Estimated by a model fitted to DFT

* cubic indium phosphide [F-43m], complex of a B-for-In substitution and a Cu-for-In substitution: estimated HSE (remark: shallow levels aren't counted) E(0/-1) - E_VBM 0.27 eV
* hafnium oxide [P2₁/c], Nᵢ diffusion, monoclinic, q = -1: estimated r²SCAN migration barrier 1.99 eV